Approximate values: calculated results with some random noise added.

In approximate HSE06 hybrid DFT, the segregation energy (from the interior of Si0.5Ge0.5) associated with substitutional Zn on Ge or Si sites at the Si₀.₅Ge₀.₅/Ge(001) interface (1.55×10¹⁴ per cm²) (remark: the alloy is an ordered stand-in) is -0.43 eV.
The approximate HSE06 hybrid DFT number for the binding energy (positive if they attract) (between neutral defects) of a complex of substitutional C on the Al site and substitutional Si on the Al site in corundum (Al₂O₃) is about 3.96 eV.
Approximate HSE06 hybrid DFT metastable transition level below conduction band (0/-1) for substitutional O on the N site in beta-Si₃N₄ (remark: the host may rearrange around O_N(-1)): 1.44 eV.
Applied to a complex of substitutional O on the N site and a Si-on-N antisite defect in β-Si₃N₄, approximate HSE06 hybrid DFT gives the metastable transition level below conduction band (-2/-3) as 0.45 eV.
Estimated partition energy (inside Ge less inside Si0.25Ge0.75) for substitutional S on Ge or Si sites at the Ge/Si₀.₂₅Ge₀.₇₅(001) interface (1.59×10¹⁴ per cm²) (remark: the alloy is an ordered stand-in) (approximate HSE06 hybrid DFT): 0.17 eV.
When Mg on Hf's site next to Si on Hf's site in HfZrO4 (Pc, an ordered alloy) (remark: the host may rearrange around Mg_Hf–Si_Hf(+1); a lower state of Mg_Hf–Si_Hf(+1) may be missing; the host may rearrange around Mg_Hf–Si_Hf(0)) is treated with approximate r2SCAN meta-GGA, the transition level above valence band (+1/0) is -0.18 eV.
Evaluating the hole barrier from the lower sheet into the upper for a PbO/SnS₂ heterobilayer (remark: unreliable, as it has next to no gap; this method failed a lab check: barrier for holes) with approximate r2SCAN+rVV10 with HSE06 band edges gives about -2.28 eV.
Method: approximate r2SCAN with HSE06 band edges; property: hole barrier; structure: V3Sn on Ge(110) (remark: this method failed its lab check); value: about 0.10 eV.
Going by approximate r2SCAN meta-GGA, the unrelaxed work of separation for ZrO₂ with a crystalline IrRu metal gate, interfacial oxygen 2 nm⁻² (remark: a learned potential made the glass) should be 1.90 J/m².
The approximate HSE06 hybrid DFT energy relative to the main interface site (as an interstitial, in the interior of GaN) for F as an interstitial at the interface of In0.25Ga0.75N on GaN(0001) (2.85×10¹⁴ per cm²) is about 0.54 eV.
Approximate r2SCAN meta-GGA puts the binding energy (positive if they attract) (Si_Y(+2) + Si_Y(+2) → Si_Y–Si_Y(+4)) for Si on Y's site next to Si on Y's site in cubic Y2O3 (Ia-3) (remark: the host may rearrange around Si_Y–Si_Y(+4)) at 0.1 eV.
For Cᵢ migration in orthorhombic Si₂N₂O (doubly negative), the migration barrier (along [0 0 1]) expected from approximate r2SCAN meta-GGA is about 2.41 eV.
